Approximate values from a learned model (not simulated directly)

VRh₃(100) (Pm-3m) contact to CaSe(100) (Fm-3m) / ML-r²SCAN+rVV10 with HSE06 band edges (remark: this method failed a lab check) / Schottky barrier to the conduction band 0.54 eV
P6/mmm NbB2(10-11) on P-62m SrAs(10-10) / ML-r²SCAN+rVV10 with HSE06 band edges (remark: this method failed a lab check) / Schottky barrier to the conduction band -0.08 eV
NiAl(110) (Pm-3m) contact to CeO₂(111) (Fm-3m) / ML-r²SCAN+rVV10 with HSE06 band edges (remark: this method failed a lab check) / Schottky barrier to the conduction band 0.74 eV
MgAu(110) (Pm-3m) contact to CdTe(110) (F-43m) / ML-r²SCAN+rVV10 with HSE06 band edges (remark: this method failed a lab check) / Schottky barrier to the conduction band 0.25 eV
I4/mmm NbGa3(101) on R3m GeTe(11-20) / ML-r²SCAN+rVV10 with HSE06 band edges (remark: this method failed a lab check) / Schottky barrier to the conduction band 0.58 eV
Al(100) (Fm-3m) contact to PbSe(100) (Fm-3m) / ML-r²SCAN+rVV10 with HSE06 band edges (remark: this method failed a lab check) / Schottky barrier to the conduction band -0.21 eV
Fm-3m Pt(111) on P42/mnm SnO2(110), fit 2 / ML-r²SCAN+rVV10 with HSE06 band edges (remark: this method failed a lab check) / Schottky barrier to the conduction band 0.28 eV
Zr₃Al₃C₅(0001) (P6₃/mmc) contact to La₂O₃(0001) (P-3m1) / ML-r²SCAN+rVV10 with HSE06 band edges (remark: this method failed a lab check) / Schottky barrier to the conduction band 1.20 eV
MgPd(110) (Pm-3m) contact to SiGe(110) (F-43m) / ML-r²SCAN+rVV10 with HSE06 band edges (remark: this method failed a lab check) / Schottky barrier to the conduction band 0.76 eV
NbAu₂(11-20) (P6/mmm) contact to LuNiSb(110) (F-43m) / ML-r²SCAN+rVV10 with HSE06 band edges (remark: this method failed a lab check) / Schottky barrier to the conduction band 0.20 eV
TiSi(110) (Pnma) contact to SnGa₂(010) (Fddd) / ML-r²SCAN+rVV10 with HSE06 band edges (remark: this method failed a lab check) / Schottky barrier to the conduction band 0.52 eV
WP₂(111) (Cmc2₁) contact to Be₂C(111) (Fm-3m), coincidence cell 2 / ML-r²SCAN+rVV10 with HSE06 band edges (remark: this method failed a lab check) / Schottky barrier to the conduction band 1.36 eV
Im-3m Na(100) on I41/amd GdVO4(110) / ML-r²SCAN+rVV10 with HSE06 band edges (remark: this method failed a lab check; 4f levels left out) / Schottky barrier to the conduction band 0.37 eV
C2/m TaSb2(001) on Fm-3m LiI(100) / ML-r²SCAN+rVV10 with HSE06 band edges (remark: this method failed a lab check) / Schottky barrier to the conduction band 2.26 eV
MoP(10-10) (P-6m2) contact to PdF₄(100) (Fdd2) / ML-r²SCAN+rVV10 with HSE06 band edges (remark: this method failed a lab check) / Schottky barrier to the conduction band 0.99 eV
TbTe(100) (Fm-3m) contact to Sb₂Se₃(100) (Pnma) / ML-r²SCAN+rVV10 with HSE06 band edges (remark: this method failed a lab check; 4f levels left out) / Schottky barrier to the conduction band 0.12 eV